# ML estimates for possibly hypothetical materials

Within ML-r²SCAN, the V(O)^{0} defect in triclinic scandium hafnium oxide (Sc4Hf3O12) [P-1, no. 2] (O-rich) is found to have a defect formation energy of 6.55 eV.
The V(Mg)^{0} defect in cubic Mg4P6N12O [I-43m, no. 217] (Mg-rich) was studied in ML-r²SCAN, where its defect formation energy equals 7.97 eV.
The V(P)^{0} defect in orthorhombic strontium copper phosphide (SrCu2P4) [Fddd, no. 70] (P-rich) was studied in ML-r²SCAN+rVV10, where its defect formation energy equals 1.60 eV.
A neutral Ag vacancy in AgOInTe3 [P3m1] (Ag-rich) was studied in ML-r²SCAN+rVV10, where its defect formation energy equals 0.22 eV.
The V(Cr)^{0} defect in cubic Ta-W-Mo-Cr compound TaWMoCr [F-43m, no. 216] (Cr-rich) was studied in ML-r²SCAN, where its defect formation energy equals 2.57 eV.
The V(N)^{0} defect in tetragonal GaBe2PN4 [I-42m, no. 121] (N-rich) was studied in ML-r²SCAN, where its defect formation energy equals 4.79 eV.
The V(Se)^{0} defect in monoclinic Mg2Ca2Sb2Se [P21, no. 4] (Se-rich) was studied in ML-r²SCAN, where its defect formation energy equals 4.90 eV.
Within ML-r²SCAN, a neutral O vacancy in Ti15O14N7 [R3] (O-rich) is found to have a defect formation energy of 5.48 eV.
Within ML-r²SCAN, the v(Cl)^{0} defect in monoclinic VAg3Cl2F6 [C2/m, no. 12] (Cl-rich) is found to have a defect formation energy of 1.59 eV.
Within ML-r²SCAN, the V(Cu)^{0} defect in orthorhombic Cu-Zn compound Cu3Zn [Pnma, no. 62] (Cu-rich) is found to have a defect formation energy of 0.79 eV.
Within ML-r²SCAN, the V(Cu)^{0} defect in orthorhombic bismuth copper oxide (BiCuO3) [Pnma, no. 62] (Cu-rich) is found to have a defect formation energy of 3.82 eV.
Within ML-r²SCAN, the V(Cu)^{0} defect in orthorhombic Mo-Rh-Cu compound MoRh2Cu [Pmc21, no. 26] (Cu-rich) is found to have a defect formation energy of 1.45 eV.
The V(N)^{0} defect in tetragonal calcium lanthanum magnesium nitride (Ca2LaMgN) [P4/mmm, no. 123] (N-rich) was studied in ML-r²SCAN, where its defect formation energy equals 3.24 eV.
Within ML-r²SCAN, the V(S)^{0} defect in monoclinic barium copper beryllium sulfide (Ba2Cu2Be2S5) [C2/m, no. 12] (S-rich) is found to have a defect formation energy of 3.34 eV.
The V(S)^{0} defect in orthorhombic CdHg2Se2S [Cmm2, no. 35] (S-rich) was studied in ML-r²SCAN+rVV10, where its defect formation energy equals 1.72 eV.
The V(Sc)^{0} defect in monoclinic Sc-Pu-Mg compound ScPu6Mg [C2/c, no. 15] (Sc-rich) was studied in ML-r²SCAN, where its defect formation energy equals 1.81 eV.
The V(N)^{0} defect in monoclinic Hf5La4B6N6 [P2, no. 3] (N-rich) was studied in ML-r²SCAN, where its defect formation energy equals 3.74 eV.
The V(Se)^{0} defect in orthorhombic barium mercury selenide (Ba2HgSe2) [Cmcm, no. 63] (Se-rich) was studied in ML-r²SCAN+rVV10, where its defect formation energy equals 3.77 eV.
The V(Ti)^{0} defect in cubic titanium thallium oxide (Ti4Tl2O) [Fd-3m, no. 227] (Ti-rich) was studied in ML-r²SCAN, where its defect formation energy equals 0.73 eV.
Within ML-r²SCAN, the V(N)^{0} defect in hexagonal scandium hafnium nitride (Sc3Hf2N4) [P-6, no. 174] (N-rich) is found to have a defect formation energy of 4.38 eV.
Within ML-r²SCAN, the V(Fe)^{0} defect in tetragonal Mn-Fe-Pd-Rh compound MnFePd4Rh2 [P4/mmm, no. 123] (Fe-rich) is found to have a defect formation energy of 1.96 eV.
The V(Al)^{0} defect in orthorhombic Zr-Al-Ni compound Zr7Al3Ni2 [Cmmm, no. 65] (Al-rich) was studied in ML-PBEsol, where its defect formation energy equals 2.85 eV.
Within ML-r²SCAN, the V(Mg)^{0} defect in hexagonal scandium magnesium antimonide (ScMgSb) [P-62m, no. 189] (Mg-rich) is found to have a defect formation energy of 0.16 eV.
The V(Se)^{0} defect in rhombohedral ZnCd3Ge2Te4Se2 [R3m, no. 160] (Se-rich) was studied in ML-r²SCAN+rVV10, where its defect formation energy equals 2.56 eV.